Learned estimates of DFT results for possibly hypothetical materials (not simulated directly):

According to ML-r2SCAN+rVV10, a Ta2GaC(0001)/RbN3(112) junction (remark: this method failed a lab check) has a W_sep of 1.6 J/m².

At the ML-r2SCAN+rVV10 level, a ScTaO4(110)/BaO2(001) junction, fit 2 (remark: this method failed a lab check) shows a W_sep of 0.7 J/m².

According to ML-r2SCAN+rVV10, a HfH2(112)/Fe(110) junction (remark: this method failed a lab check) has a W_sep of 3.2 J/m².

At the ML-r2SCAN+rVV10 level, an Au2O3(010)/ferroelectric orthorhombic ZrO2(100) junction (remark: this method failed a lab check) shows a W_sep of 2.0 J/m².

According to ML-r2SCAN+rVV10, a Ti2AlC(0001)/WSe2(0001) junction (remark: this method failed a lab check) has a W_sep of 1.8 J/m².

According to ML-r2SCAN+rVV10, a Lu2Sn2O7(110)/CuGaSe2(101) junction, fit 2 (remark: this method failed a lab check) has a W_sep of 0.8 J/m².

At the ML-r2SCAN+rVV10 level, a ZrSi2(010)/TaAs(103) junction (remark: this method failed a lab check) shows a W_sep of 2.5 J/m².

At the ML-r2SCAN+rVV10 level, an InGaO3(0001)/CsS(011) junction (remark: this method failed a lab check) shows a W_sep of 0.4 J/m².

At the ML-r2SCAN+rVV10 level, Pm-3m VIr3(110) on I-42d CuInS2(101) (remark: this method failed a lab check) shows a W_sep of 2.7 J/m².

According to ML-r2SCAN+rVV10, a Zn(0001)/MoP(10-11) junction (remark: this method failed a lab check) has a W_sep of 2.4 J/m².

At the ML-r2SCAN+rVV10 level, a TaC(100)/Cu(111) junction (remark: this method failed a lab check) shows a W_sep of 2.4 J/m².

At the ML-r2SCAN+rVV10 level, a Ta2Ni(110)/Ti2AlC(0001) junction (remark: this method failed a lab check) shows a W_sep of 4.7 J/m².

At the ML-r2SCAN+rVV10 level, an AlP(110)/orthorhombic SrZrO3(001) junction (remark: this method failed a lab check) shows a W_sep of 1.9 J/m².

According to ML-r2SCAN+rVV10, a SiGe(110)/GeSe(100) junction (remark: this method failed a lab check) has a W_sep of 0.9 J/m².

According to ML-r2SCAN+rVV10, Fm-3m Ag(100) on P21/c La2Si2O7(011) (remark: this method failed a lab check) has a W_sep of 0.6 J/m².

At the ML-r2SCAN+rVV10 level, a Nb(100)/TlErS2(0001) junction (remark: this method failed a lab check) shows a W_sep of 1.0 J/m².